{"formula": "Ca2BrClF2", "sg": "P4mm", "xc": "ML-DFT-r2SCAN", "hole effective mass mh* [m_0]": 2.20}
{"formula": "ordered Sr0.5Ca0.5Mg2As0.5Sb1.5", "sg": "P3m1", "xc": "ML-DFT-r2SCAN", "G-modulus [GPa]": 31.7}
{"formula": "Ga2BaB2O7", "sg": "Cmcm", "xc": "ML-DFT-HSE06", "estimated bandgap energy [eV]": 5.99}
{"formula": "Si0.79Al0.14P0.07Ox glass", "xc": "ML-r²SCAN+rVV10", "remark": "a learned potential made the glass", "Young's modulus [GPa]": 69}
{"formula": "Bi2MgCs4", "sg": "P4/n", "xc": "ML-DFT-r2SCAN", "isotopically pure average lattice thermal conductivity at 300 K (r2SCAN, BTE) [W m-1 K-1]": 0.33}
{"formula": "NiMn3V2", "sg": "P6_3/mmc", "xc": "ML-DFT-r2SCAN", "ΔHf [eV atom⁻¹]": -0.06}
{"formula": "I4/m Zr5Te4(100) on Fm-3m BaO(100), fit 2", "xc": "ML-r²SCAN+rVV10", "remark": "this method failed a lab check", "interfacial work of separation [J m⁻²]": 0.56}
{"formula": "InGaBaS4", "sg": "I-4", "case": "(100) surface, from the bulk band edges", "xc": "ML-DFT-HSE06", "VBM depth below vacuum [eV]": 7.17}
{"formula": "Au3CuTi4", "sg": "Pmm2", "xc": "ML-r²SCAN, quasi-harmonic to first order", "r²SCAN orientation-averaged coefficient of linear thermal expansion at 300 K [ppm/K]": 11.1}
{"formula": "Ag2MoO4(111)/ZrAl3(001) interface, lattice match 2", "xc": "ML-r²SCAN+rVV10", "remark": "this method failed a lab check", "interfacial work of separation [J m⁻²]": 2.89}
{"formula": "Ta18Sc2Si4C9", "sg": "Amm2", "xc": "ML-r²SCAN, quasi-harmonic to first order", "r²SCAN orientation-averaged coefficient of linear thermal expansion at 300 K [ppm/K]": 5.5}
{"formula": "La8Si8Ge7BPd16", "sg": "R-3m", "xc": "ML-DFT-r2SCAN", "G-modulus [GPa]": 46.1}